yttrium zinc manganese oxide (YZn3Mn4O12) (Im-3, No. 204) | ML-r²SCAN+U | predicted bandgap energy 0.00 eV